# Learned estimates of DFT results for real and hypothetical materials

Calculations on Mg4Pd5Ag in P4/mmm with ML-r2SCAN yield an estimated bandgap of 0.00 eV.